Ge₂SiS₄ (space group P2₁/c) / ML-r2SCAN and r2SCAN+rVV10 / ionic permittivity 7
La₄Ni₅Fe₂ (space group C2/m) / ML-DFT (r2SCAN) / magnetisation 0.01 T
amorphous 68.4SnO₂–19.1Ga₂O₃–12.5In₂O₃ (mol%) / ML-r2SCAN+rVV10 (remark: a learned potential made the glass) / mean coordination of the cations 5.5
AgInGeSe4 (space group I-4) / ML-r2SCAN+rVV10 / bulk over shear modulus 2.2